Surrogate-model predictions for possibly hypothetical materials.

Q: What does ML-r2SCAN meta-GGA give for CaPt2In intermetallic [Pm] (remark: probably metallic, and in good metals electrons carry most of the heat)?
A: The minimum lattice thermal conductivity is 0.535 W/(m K).

Task: estimate the ML-r²SCAN+rVV10 result for Pr5RuSb2 (praseodymium ruthenium antimonide) [Pnma] (remark: probably metallic, and in good metals electrons carry most of the heat).
Answer: minimum lattice thermal conductivity 0.447 W/(m K)

Task: estimate the ML-r2SCAN meta-GGA result for rhodium diphosphide (RhP2) [C2/m].
Answer: minimum lattice thermal conductivity 1.44 W/(m K)

Task: estimate the ML-r2SCAN meta-GGA result for InBi7O12 (indium bismuth oxide) [P-1].
Answer: minimum lattice thermal conductivity 0.575 W/(m K)

Task: estimate the ML-r²SCAN+rVV10 result for KB5C [P4mm].
Answer: minimum lattice thermal conductivity 2.80 W/(m K)

Task: estimate the ML-r2SCAN meta-GGA result for Ag8ZrMo6O24 (silver zirconium molybdenum oxide) [C2/m].
Answer: minimum lattice thermal conductivity 0.605 W/(m K)

Task: estimate the ML-r2SCAN meta-GGA result for Ir2RuB2 (iridium ruthenium boride) [I4/mmm] (remark: probably metallic, and in good metals electrons carry most of the heat).
Answer: minimum lattice thermal conductivity 1.41 W/(m K)

Task: estimate the ML-r2SCAN meta-GGA result for Cu3SiCl2S2 [C2].
Answer: minimum lattice thermal conductivity 0.707 W/(m K)

Task: estimate the ML-r2SCAN meta-GGA result for Rh2PdZn3 intermetallic [P4/mmm] (remark: probably metallic, and in good metals electrons carry most of the heat).
Answer: minimum lattice thermal conductivity 1.03 W/(m K)

Q: What does ML-r2SCAN meta-GGA give for BaMgAs2 (barium magnesium arsenide) [Pnma]?
A: The minimum lattice thermal conductivity is 0.579 W/(m K).

Task: estimate the ML-r2SCAN meta-GGA result for CaPd4Zn2In intermetallic [P-3m1] (remark: probably metallic, and in good metals electrons carry most of the heat).
Answer: minimum lattice thermal conductivity 0.615 W/(m K)

Q: What does ML-r2SCAN meta-GGA give for Ca3SrMg4F16 [Cm]?
A: The minimum lattice thermal conductivity is 1.39 W/(m K).

Q: What does ML-r2SCAN meta-GGA give for TiNb6Cr4Fe intermetallic [P-4m2] (remark: probably metallic, and in good metals electrons carry most of the heat)?
A: The minimum lattice thermal conductivity is 0.99 W/(m K).

Task: estimate the ML-r2SCAN meta-GGA result for RhY2SeC [P4/mnc] (remark: probably metallic, and in good metals electrons carry most of the heat).
Answer: minimum lattice thermal conductivity 0.84 W/(m K)

Task: estimate the ML-r2SCAN meta-GGA result for AgHgSe2 [R-3m] (remark: probably metallic, and in good metals electrons carry most of the heat).
Answer: minimum lattice thermal conductivity 0.417 W/(m K)

Task: estimate the ML-r2SCAN meta-GGA result for CrOsRh2 intermetallic [Pmm2] (remark: probably metallic, and in good metals electrons carry most of the heat).
Answer: minimum lattice thermal conductivity 1.21 W/(m K)